Estimates for ideal, clean interfaces

Compound, Method, Remark, Separation work [J/m2]
calcium orthostannate (101)/calcium zirconate (100) interface, ML-estimated r2SCAN+rVV10, -, 1.38
terbium(0001)/praseodymium oxysulfide (0001) interface, ML-estimated r2SCAN+rVV10, this method failed a lab check: work of separation, 1.95
P-3m1 Ti2O(01-11) on P-3m1 Cs2PtC2(11-20), ML-estimated r2SCAN+rVV10, this method failed a lab check: work of separation, 1.12
BaNb7O9(001)/SrSi6N8(100) interface, ML-estimated r2SCAN+rVV10, this method failed a lab check: work of separation, 1.07